ML estimates for materials that may not exist (not first-principles results).

Formula; Space group; Case; Theory; Remark; Result
Sb(01-12)/1L SnSe2; -; -; ML-r2SCAN+rVV10 with HSE06 band edges; this method failed a lab check; Schottky barrier height for electrons 0.13 eV
Ba-Ga-Al compound Ba5GaAl5; P-6m2; (10-10)-oriented surface; ML-RPBE; -; E_ads(H) from RPBE -0.38 eV
Ni3VTe4; P-43m; -; ML-DFT-HSE06; -; predicted electronic band gap 0.00 eV
manganese orthoborate; Pnnm; -; ML-r2SCAN+U; -; me* 0.49 m₀